In what follows, the ML-estimated melting point of SnICl is taken as 571 K.

InPt4Cu has an ML-estimated incompressibility of 176 GPa.

Nominal ML-estimated C11 of Ta8Mn: 286 GPa

Zn2BPd3 (ML-estimated Debye temperature: 293 kelvin)